Surrogate-model predictions

formula; symmetry; case; method; result
4H-SiC; P6₃mc, #186; S–I complex (S(C)–I(Si)); ML-HSE; binding energy for neutral defects (positive if bound) 2.42 eV
monoclinic HfO₂; -; Sr–Ba complex (Sr(Hf)–Ba(Hf)); ML-predicted HSE; binding energy for Ba(Hf)²⁻ + Sr(Hf)²⁻ → (Ba(Hf)-Sr(Hf))⁴⁻ (positive if bound) -0.38 eV